Within ML-r²SCAN+rVV10, amorphous hafnium aluminum zirconium oxynitride (Hf0.57Al0.26Zr0.17O1.407N0.309) (remark: a learned potential made the glass) is found to have a Young's modulus of 157 GPa.
Within ML-r²SCAN with HSE06 band edges, the point defect Li_Sr in Sr4Bi2O (space group P21/m, No. 11) (remark: further charges may be stable) is found to have a transition level above valence band (0/-1) of 0.0 eV.
Within ML-r²SCAN+rVV10, the (111) surface of PdSiRe6·4H2O (space group P21/c) (from the bulk band edges) is found to have an ionization energy of 5.3 eV.
A (010)-oriented surface of SiBeS3 (space group P21/c, No. 14) (from the bulk band edges) was studied in ML-r²SCAN+rVV10, where its ionization energy equals 6.7 eV.
A (001)-oriented surface of WPt6Zn (space group P4/mmm, No. 123) was studied in ML-BEEF-vdW, on RPBE's structures, where its adsorption energy of N by BEEF-vdW equals 0.5 eV.
Within ML-r²SCAN+rVV10, the neutral point defect Vac_S in Li2Y2FeS5 (space group C2/m, No. 12) (under sulfur-rich conditions) is found to have a formation energy of 4.1 eV.
The point defect Vac_Fe in CuFe2O4 (copper ferrite) (space group P4122, No. 91) (growth conditions most conducive to defect formation) was studied in ML-r²SCAN with HSE06 band edges (remark: further charges may be stable), where its formation energy with Fermi level in mid gap equals 2.8 eV.
A (0001)-oriented surface of Hf5Tl2B8 (space group P-3m1, No. 164) was studied in ML-DFT-r2SCAN, where its work function equals 4.4 eV.
Within ML-r²SCAN+rVV10, Ru2Si(100)/LaNbO4(010) (remark: this method failed a lab check) is found to have a work of separation of 1.5 J/m².
TiTaVIr (space group F-43m) was studied in ML-DFT-r2SCAN, where its plasma frequency equals 4.0 eV.
The (001) surface of Ba4AuGa (space group C2/c) was studied in ML-DFT-r2SCAN, where its work function equals 2.4 eV.
Within ML-r²SCAN+rVV10, CH7NO (space group Pbca, No. 61) is found to have a formation energy of -0.5 eV/atom.
Ba2CuMoO6 (space group I4/mmm, No. 139) was studied in ML-r²SCAN+U, with HSE06's ε∞, where its static dielectric constant equals 30.
Within ML-DFT-PBEsol, Pa3Nb4SnN7 (space group Ibca, No. 73) is found to have a bulk modulus of 226 GPa.
LiMgFeO3 (space group Imm2, No. 44) was studied in ML-r²SCAN+U and HSE06, where its static dielectric constant equals 18.
K3Tl3SnO8 (space group R-3m) was studied in ML-DFT-r2SCAN, where its mean electron effective mass equals 0.4 m_e.
A (001)-oriented surface of Nd3Si2Se8Br (space group C2/c, No. 15) (from the bulk band edges) was studied in ML-DFT-HSE06 (remark: 4f levels left out), where its ionization energy equals 6.4 eV.
A (10-14)-oriented surface of Ga3Fe2SiC2 (space group R3m, No. 160) was studied in ML-RPBE, where its adsorption energy of N by RPBE equals 0.0 eV.
Ni3(S2O7)(SO4)2 (space group C2/c, No. 15) was studied in ML-r²SCAN+U+rVV10, where its shear modulus equals 42 GPa.
N2Zr4Sn3C3 (space group C2/c, No. 15) was studied in ML-DFT-r2SCAN, where its plasma frequency equals 4.5 eV.
Dy4O5S (space group P2/m) was studied in ML-DFT-r2SCAN, where its bulk modulus equals 135 GPa.
Within ML-r²SCAN+rVV10, NaCsCaI4 (space group Imma) is found to have a hole mass of 1.9 m_e.
a Sc2Sb/AlGaN2(10-10) Schottky contact was studied in ML-r²SCAN with HSE06 band edges (remark: this method failed a lab check), where its electron barrier equals 1.4 eV.
Bi3IrS6 (space group P21/m, No. 11) (at T = 300 K) was studied in ML-r²SCAN+rVV10, where its isotopically pure lattice thermal conductivity equals 1.4 W/(m K).